amorphous SiO₂/HfO₂ with a mixed-oxide dipole layer (75% La, 25% Th); ML-r2SCAN (remark: a learned potential made the glass; this method failed a lab check; the HfO2 is largely crystalline); threshold voltage shift -0.577 V